Estimated by a model fitted to DFT

We ran ML-estimated HSE06 on the Hf–Ca complex (Hf<sub>Ga</sub>–Ca<sub>Ga</sub>) in hexagonal gallium mononitride and found that its complex binding energy ((Ca<sub>Ga</sub>-Hf<sub>Ga</sub>)<sup>+</sup> formed from Ca<sub>Ga</sub><sup>0</sup> + Hf<sub>Ga</sub><sup>+</sup>, positive means attraction) is 0.24 eV.

We ran surrogate HSE06 on the Te–Lu complex (Te<sub>As</sub>–Lu<sub>Ga</sub>) in ZB gallium monoarsenide and found that its complex binding energy (neutral pair from neutral constituents, positive means attraction) is 0.05 eV.

We ran ML-estimated HSE06 on the Ni–Be complex (Ni<sub>C</sub>–Be<sub>Si</sub>) in 4H-carborundum (#186) (remark: shallow levels aren't counted) and found that its E(3+/2+) - E<sub>VBM</sub> is 0.02 eV.

When La on Si's site next to P on Hf's site in HfSiO4 (I41/amd) is calculated with ML-predicted HSE06, the complex binding energy (Fermi energy at mid-gap, positive means attraction) is 1.53 eV.

When the Cu–Hf complex (Cu<sub>i</sub>–Hf<sub>Zr</sub>) in baddeleyite (zirconium(IV) oxide) is calculated with ML-estimated HSE06 (remark: shallow levels aren't counted), the E(3+/2+) - E<sub>VBM</sub> is 0.52 eV.

We ran ML-estimated HSE06 on the Mn–Ca complex (Mn<sub>Al</sub>–Ca<sub>Al</sub>) in wurtzite aluminium nitride (remark: shallow levels aren't counted) and found that its E<sub>CBM</sub> - E(-/2-) is 2.49 eV.

We ran ML-HSE06 on the Re–Be complex (Re<sub>Hf</sub>–Be<sub>Hf</sub>) in monoclinic hafnium(IV) oxide and found that its complex binding energy ((Be<sub>Hf</sub>-Re<sub>Hf</sub>)<sup>-</sup> formed from Be<sub>Hf</sub><sup>2-</sup> + Re<sub>Hf</sub><sup>+</sup>, positive means attraction) is 0.75 eV.

When interstitial vanadium diffusion in rutile tin(IV) oxide (#136) (q=+5) is calculated with ML-predicted HSE06, the migration barrier is 0.66 eV.

We ran estimated HSE06 on the La–Be complex (La<sub>Ga</sub>–Be<sub>In</sub>) in indium gallium zinc oxide (#10) (alloy with ordered site occupancy) and found that its complex binding energy ((Be<sub>In</sub>-La<sub>Ga</sub>)<sup>2+</sup> formed from Be<sub>In</sub><sup>+</sup> + La<sub>Ga</sub><sup>+</sup>, positive means attraction) is 1.02 eV.

When the F–Mo complex (F<sub>i</sub>–Mo<sub>Ga</sub>) in monoclinic gallium sesquioxide is calculated with ML-estimated HSE06 (remark: shallow levels aren't counted), the E(+/0) - E<sub>VBM</sub> is 2.43 eV.

When Hf on In's site next to Se on As's site in CuAu-I ordered InGaAs2 (P-4m2) (an ordered alloy) is calculated with ML-estimated HSE06 (remark: shallow levels aren't counted), the E(2+/0) - E<sub>VBM</sub> is 0.6 eV.

When diffusion of O-site C via O vacancies in garnet Y<sub>3</sub>Al<sub>5</sub>O<sub>12</sub> (#230) (q=0) is calculated with ML-predicted r2SCAN, the migration barrier is 1.83 eV.

We ran ML-HSE06 on Y on Al's site next to Zr on Al's site in alpha-Al2O3 (R-3c) (remark: shallow levels aren't counted) and found that its E(-/2-) - E<sub>VBM</sub> is 7.88 eV.